# Predictions of a model fitted to DFT for materials that may not exist

Crystal; Method; Remark; Energy of formation from the elements [eV per atom]
amorphous Te64Ta36 oxide; ML-r²SCAN+rVV10; a learned potential made the glass; -1.85
amorphous Al0.67Ti0.16La0.09Hf0.08O1.62; ML-r²SCAN+rVV10; a learned potential made the glass; -3.35
amorphous Fe0.52P0.25Zr0.12Si0.11; ML-r2SCAN; a learned potential made the glass; -0.36
amorphous Al64B20Zr16 oxide; ML-r²SCAN+rVV10; a learned potential made the glass; -3.16
amorphous Zn0.76Ti0.24Ox; ML-r²SCAN+rVV10; a learned potential made the glass; -2.10
amorphous Fe0.73Si0.16Ge0.06Zr0.05; ML-r2SCAN; a learned potential made the glass; -0.07
amorphous Ba0.44Hf0.35Zr0.21O1.56; ML-r²SCAN+rVV10; a learned potential made the glass; -3.51
amorphous Ta0.54B0.24N0.16H0.06 (density 2.088 g/cm³); ML-r²SCAN+rVV10; a learned potential made the glass; -0.46
amorphous Si69Al24Ca7 oxynitride with 65% N; ML-r²SCAN+rVV10; a learned potential made the glass; -1.78
amorphous Zr54Sn39Zn7 oxide; ML-r²SCAN+rVV10; a learned potential made the glass; -2.79
amorphous SnSiOx (Sn:Si = 68:32); ML-r²SCAN+rVV10; a learned potential made the glass; -2.07
amorphous Pt0.52H0.26Ta0.12P0.1; ML-r2SCAN; a learned potential made the glass; -0.37
amorphous Ta0.62Al0.33Zr0.05O2.15; ML-r²SCAN+rVV10; a learned potential made the glass; -3.10
amorphous SiSnZrOx (Si:Sn:Zr = 52:28:20); ML-r²SCAN+rVV10; a learned potential made the glass; -2.69
amorphous Ge0.64Si0.22In0.14O1.93; ML-r²SCAN+rVV10; a learned potential made the glass; -1.98
amorphous Mo0.57Ta0.19Mg0.16Co0.08; ML-r2SCAN; a learned potential made the glass; 0.30
amorphous Ni0.74Co0.2Si0.06; ML-r2SCAN; a learned potential made the glass; 0.03
amorphous boron lanthanum oxynitride (B0.84La0.16O0.6N0.6); ML-r²SCAN+rVV10; a learned potential made the glass; -1.88
In2O3-HfO2-ZnO-Ga2O3 glass (32.9 mol% In2O3, 28.8 mol% ZnO and 4.1 mol% Ga2O3, balance HfO2); ML-r²SCAN+rVV10; a learned potential made the glass; -2.30
amorphous Hf0.71Ca0.2La0.09O1.75; ML-r²SCAN+rVV10; a learned potential made the glass; -3.69
amorphous Se0.77Ga0.15Ge0.08; ML-r²SCAN+rVV10; a learned potential made the glass; -0.22
Al2O3-TeO2-Y2O3 glass (42.2 mol% Al2O3 and 5.9 mol% Y2O3, balance TeO2); ML-r²SCAN+rVV10; a learned potential made the glass; -2.44
amorphous Se0.41As0.33Ge0.26; ML-r²SCAN+rVV10; a learned potential made the glass; -0.06
amorphous Te0.75Ge0.11As0.08Si0.06; ML-r²SCAN+rVV10; a learned potential made the glass; 0.08